Crystal, Symmetry, Case, Method, Remark, Result
Al3 In1 Sb4, No. 215, Pt on the Al site, "an ML model of the study of a defect (r²SCAN+rVV10, against HSE06's band edges)", further charges may be stable, defect formation energy at mid-gap under the most favorable growth conditions 2.76 eV
Hg1 P2, No. 33, "Cu at an interstitial site, under the most favorable growth conditions for the defect", ML-r²SCAN with HSE06 band edges, further charges may be stable, E_form (EF at midgap) 1.33 eV
Cs1 O5 Pa1 Sr2, No. 71, "vacant O site, under the most favorable growth conditions for the defect", ML-r²SCAN with HSE06 band edges, further charges may be stable, E_form (EF at midgap) -0.51 eV
O3 Sb2 Tl1, No. 9, "vacant Sb site, under the most favorable growth conditions for the defect", ML-r²SCAN with HSE06 band edges, further charges may be stable, E_form (EF at midgap) 1.98 eV
O8 Sn1 W2, No. 198, "antisite W on the Sn sublattice, under the most favorable growth conditions for the defect", ML-r²SCAN with HSE06 band edges, further charges may be stable, E_form (EF at midgap) 0.65 eV
Be7Si7B2As16, P-4, interstitial H, "an ML model of the study of a defect (r²SCAN, against HSE06's band edges)", further charges may be stable, defect formation energy at mid-gap under the most favorable growth conditions 2.02 eV
BaAlF5, P21/c, "Si on Al's site, in the growth that favours it most", ML-r²SCAN with HSE06 band edges, further charges may be stable, E_form (EF at midgap) -0.44 eV
B4 C1, No. 166, "Rh on the C site, under the most favorable growth conditions for the defect", ML-r²SCAN with HSE06 band edges, further charges may be stable, E_form (EF at midgap) 2.06 eV
Ag2 Mg1 Si1 Te4, No. 31, "vacant Te site, under the most favorable growth conditions for the defect", ML-r²SCAN with HSE06 band edges, further charges may be stable, E_form (EF at midgap) 2.04 eV
Be4 Hg3 Se7, No. 8, "Se self-interstitial, under the most favorable growth conditions for the defect", ML-r²SCAN+rVV10 with HSE06 band edges, further charges may be stable, E_form (EF at midgap) 1.89 eV
Al4TiO8, C2/m, "Bi on Ti's site, in the growth that favours it most", ML-r²SCAN with HSE06 band edges, further charges may be stable, E_form (EF at midgap) 2.07 eV
Ba2 O2 S1 Se1 Zn2, No. 60, "Dy on the Ba site, under the most favorable growth conditions for the defect", ML-r²SCAN with HSE06 band edges, further charges may be stable, E_form (EF at midgap) 0.84 eV
C5N4, R3c, "N vacancy, in the growth that favours it most", ML-r²SCAN with HSE06 band edges, further charges may be stable, E_form (EF at midgap) 2.85 eV
GaAl3As4, P-43m, Ga vacancy, "an ML model of the study of a defect (r²SCAN, against HSE06's band edges, with one trapped carrier's self-interaction removed)", further charges may be stable, defect formation energy at mid-gap under the most favorable growth conditions 2.95 eV
KNaPtF6, P312, "Tm on Pt's site, in the growth that favours it most", ML-r²SCAN with HSE06 band edges, further charges may be stable, E_form (EF at midgap) 0.98 eV
As3 Ga2 In1, No. 9, "Nd on the Ga site, under the most favorable growth conditions for the defect", ML-r²SCAN+rVV10 with HSE06 band edges, further charges may be stable, E_form (EF at midgap) 2.32 eV
As1 Be1 Sb1 Sr2, No. 98, "antisite Sr on the Be sublattice, under the most favorable growth conditions for the defect", ML-r²SCAN+rVV10 with HSE06 band edges, further charges may be stable, E_form (EF at midgap) 1.79 eV
Fe1 Nb1 Ni2 O6, No. 225, "antisite Fe on the Nb sublattice, under the most favorable growth conditions for the defect", ML-r²SCAN with HSE06 band edges, further charges may be stable, E_form (EF at midgap) 0.42 eV
Cs3 P14 Rb3, No. 8, "Ba on the Cs site, under the most favorable growth conditions for the defect", ML-r²SCAN with HSE06 band edges, further charges may be stable, E_form (EF at midgap) 0.80 eV
Ba3 P3 Sn1, No. 14, "O on the P site, under the most favorable growth conditions for the defect", ML-r²SCAN+rVV10 with HSE06 band edges, further charges may be stable, E_form (EF at midgap) 1.69 eV
Bi2 O9 Se3, No. 14, "Pb on the Bi site, under the most favorable growth conditions for the defect", ML-r²SCAN with HSE06 band edges, further charges may be stable, E_form (EF at midgap) -0.12 eV
Ba1 S3 Sr2, No. 71, "Fr on the Sr site, under the most favorable growth conditions for the defect", ML-r²SCAN with HSE06 band edges, further charges may be stable, E_form (EF at midgap) 0.48 eV
Fe1 O6 Y3, No. 36, "C on the O site, under the most favorable growth conditions for the defect", ML-r²SCAN with HSE06 band edges, further charges may be stable, E_form (EF at midgap) 4.81 eV
O6 Sc2 Sr3, No. 139, "Li on the Sr site, under the most favorable growth conditions for the defect", ML-r²SCAN with HSE06 band edges, further charges may be stable, E_form (EF at midgap) 0.55 eV
Ag2 Ba1 Se4 Si1, No. 82, "K on the Ba site, under the most favorable growth conditions for the defect", ML-r²SCAN with HSE06 band edges, further charges may be stable, E_form (EF at midgap) -0.72 eV
As1 Ge1, No. 12, Cu at an interstitial site, "an ML model of the study of a defect (r²SCAN+rVV10, against HSE06's band edges)", further charges may be stable, defect formation energy at mid-gap under the most favorable growth conditions 1.23 eV
Ba1 C2 Ni1 O6, No. 167, "O self-interstitial, under the most favorable growth conditions for the defect", ML-r²SCAN with HSE06 band edges, further charges may be stable, E_form (EF at midgap) 2.08 eV
BaY2PdO5, P4/mbm, Ca on Y's site, "an ML model of the study of a defect (r²SCAN+rVV10, against HSE06's band edges, with one trapped carrier's self-interaction removed)", further charges may be stable, defect formation energy at mid-gap under the most favorable growth conditions -0.49 eV
ScGa7N8, Cm, interstitial F, "an ML model of the study of a defect (r²SCAN, against HSE06's band edges)", further charges may be stable, defect formation energy at mid-gap under the most favorable growth conditions 3.45 eV
Ac2 H2 S1 Se1, No. 164, Cu at an interstitial site, "an ML model of the study of a defect (r²SCAN, against HSE06's band edges)", further charges may be stable, defect formation energy at mid-gap under the most favorable growth conditions 1.29 eV
Ba4 Nb2 O12 Te1, No. 160, "F on the O site, under the most favorable growth conditions for the defect", ML-r²SCAN with HSE06 band edges, further charges may be stable, E_form (EF at midgap) 0.44 eV
P1 Ru1 S1, No. 14, "F on the S site, under the most favorable growth conditions for the defect", ML-r²SCAN with HSE06 band edges, further charges may be stable, E_form (EF at midgap) 2.19 eV